A fitted model's guesses for materials that may not exist (not simulated directly):

With ML-r2SCAN+rVV10, we obtain for the 1L MoSi<sub>2</sub>N<sub>4</sub>/Re (0001) interface an ideal work of separation (unrelaxed) of 0.48 J/m^2.
Calculations on melt-quenched amorphous HfAlYO<sub>x</sub> (Hf:Al:Y = 49:36:15) with ML-r2SCAN with HSE06's shift (remark: a learned potential made the glass; this method failed a lab check) yield a predicted Tauc band gap of 5.69 eV.
With ML-r2SCAN with HSE06 band edges, we obtain for the ZnS (110)–YCu<sub>2</sub> interface (remark: this method failed a lab check) an n-type SBH of 1.00 eV.
With ML-r2SCAN with HSE06 band edges, we obtain for the c-BN (001)–ZrBi interface (remark: this method failed a lab check) an n-type SBH of 3.05 eV.
With ML-r2SCAN with HSE06 band edges, we obtain for LaPb3 on c-BN(110) (remark: this method failed a lab check) an n-type SBH of 2.33 eV.
With ML-r²SCAN, we obtain for Se-doped Cu at 550 K a GB segregation free energy of -0.82 eV.
Calculations on amorphous Co67B28W5 with ML-r²SCAN (remark: a learned potential made the glass) yield a mass density ρ<sub>m</sub> of 9.07 g/cm3.
With ML-r2SCAN with HSE06 band edges, we obtain for a N<sub>O</sub> center in As<sub>2</sub>Cd<sub>3</sub>O<sub>8</sub> [P2<sub>1</sub>/c] (remark: further charges may be stable) a (0/−) charge transition level above the VBM of 2.11 eV.
With ML-r2SCAN+rVV10, we obtain for ilmenite-type ZnTiO<sub>3</sub> (0001) with a Mg (0001) overlayer (remark: this method failed a lab check) an ideal work of separation (W<sub>sep</sub>) of 1.47 J/m^2.
Calculations on MoSi<sub>3</sub> [Fddd] with ML-HSE06 yield a predicted bandgap of 0.00 eV.
With ML-r2SCAN with HSE06 band edges, we obtain for a Pd<sub>Si</sub> center in As<sub>2</sub>SiZn [I-42d] (remark: further charges may be stable) a (0/−) charge transition level above the VBM of 0.66 eV.
With ML-r2SCAN with HSE06 band edges, we obtain for YGe on α-Ga2O3(0001) (remark: this method failed a lab check) an n-type SBH of 0.07 eV.
With ML-r²SCAN, we obtain for GaMn<sub>2</sub>Zn<sub>6</sub> [Fmmm] a bare plasma frequency ω<sub>pl</sub> of 4.92 eV.
With ML-r2SCAN+rVV10 with HSE06 band edges, we obtain for Cd(0001) on LaInO3(010) (orthorhombic perovskite structure) an n-type SBH of 1.60 eV.
Calculations on Ta4InS4 [Pbam] with ML-r2SCAN+rVV10 yield a bare plasma frequency ω<sub>pl</sub> of 1.91 eV.
With ML-r2SCAN+rVV10, we obtain for Ge<sub>3</sub>OTe<sub>3</sub>Y<sub>8</sub> [R-3m] a predicted bandgap of 0.00 eV.
Calculations on FrReF6 [R-3m] with ML-r²SCAN yield a K<sub>0</sub> of 16.3 GPa.
Calculations on N<sub>2</sub>ScTi [P4/mmm] with ML-r²SCAN yield a direction-averaged coefficient of linear thermal expansion (CLTE) at 300 K of 7.5 ppm/K.
Calculations on a-Fe–Zr–Si (80 at.% Fe, 15 at.% Zr and 5 at.% Si) with ML-r²SCAN (remark: a learned potential made the glass) yield a mass density ρ<sub>m</sub> of 7.34 g/cm3.
With ML-r2SCAN+rVV10 with HSE06 band edges, we obtain for YB<sub>2</sub> (10-10) on a tetragonal ZrO<sub>2</sub> (100) substrate (remark: this method failed a lab check) an n-type SBH of 1.43 eV.
With ML-r²SCAN, we obtain for C<sub>2</sub>N<sub>10</sub>Sr<sub>11</sub> [P3c1] (T = 300 K) an isotope-pure lattice thermal conductivity (LTC) of 1.24 W/m·K.
Calculations on CaFScSe<sub>2</sub> [P4/mmm] with ML-r²SCAN (remark: without LO-TO splitting) yield a highest Γ-point phonon frequency of 412 cm-1.
With ML-r²SCAN, we obtain for CaGaIrSn [Cmc2<sub>1</sub>] a bare plasma frequency ω<sub>pl</sub> of 4.56 eV.
Calculations on AgCs<sub>2</sub>F<sub>6</sub>Ga [Fm-3m] with ML-r2SCAN, quasi-harmonic to first order yield a direction-averaged linear expansion coefficient α<sub>L</sub>(300 K) computed with the r2SCAN functional of 22.9 ppm/K.